A machine-learned model estimated all of the following values to approximate the stated functional; they are not calculations or measurements. Some random noise has been added.

Note that the ML-estimated HSE association energy (neutral defects, positive = bound) for the Mo interstitial adjacent to Bi replacing C in 3C-carborundum (F4̄3m, no. 216) is 0.6 eV.
Applied to a Zn–O defect pair (Zn_Ge–O_i) in zinc-blende Si0.5Ge0.5 (long-range-ordered alloy), ML-estimated HSE gives the binding energy E_b (isolated defects minus complex) for neutral defects as about 0.8 eV.
Entry for titanium in an interstitial position adjacent to barium incorporated on the gallium sublattice in wurtzite GaN (P6_3mc): ML-estimated HSE E_b for neutral pair from neutral constituents (> 0 is attractive) = 3.6 eV.
According to ML-estimated r²SCAN, the interfacial segregation energy (energy at the preferred interface site, taking the semiconductor interior as zero) for the Pd interstitial in the interfacial region of a-Tb2O3/Si(100) (remark: an idealized interface; a learned potential made the glass) equals -1.3 eV.
ML-estimated HSE predicts the binding energy (isolated defects minus complex) for neutral defects for the Pd-Co pair (Pd$_{Si}$–Co$_{Si}$) in diamond cubic silicon to be 0.37 eV.
Estimated binding energy (positive if they attract) (between neutral defects) for Zn on Si's site next to interstitial Ag in diamond cubic Si (Fd-3m) (ML-estimated HSE): 2.2 eV.
What does ML-estimated HSE give for the pairing energy (neutral pair from neutral constituents, > 0 is attractive) of vanadium at an interstitial site complexed with a Mo vacancy defect in 2H-moly disulfide? 6.4 eV.
The ML-estimated HSE functional places the pairing energy (positive if bound) for neutral defects for H on C's site next to interstitial Ti in 4H-SiC (P63mc) at 4.41 eV.
In this work, the binding energy of the complex (isolated defects minus complex) for neutral defects for Bi on O's site next to interstitial H in HfZrO4 (Pc, an ordered alloy) at the ML-estimated HSE level is 2.7 eV.
Modelling the RuAl(110)/ReB2(11-20) interface with a sheet density of 6.7e14 O atoms per cm² (remark: not checked against measurements) with ML-estimated r²SCAN, one finds that the work of separation (relaxed separated slabs minus the joined interface, per unit area, with the impurity on its preferred side) is 2.8 J/m2.
